Estimates for ideal, clean interfaces

| crystal | theory | work of separation [J/m²] |
|---|---|---|
| AlGaAs2(001) [zincblende (100)]/CuScO2(11-20) interface | estimated r²SCAN+rVV10 | 1.06 |